TiMnSc2O6 (R3) by ML-r2SCAN+U => shear modulus G 75 GPa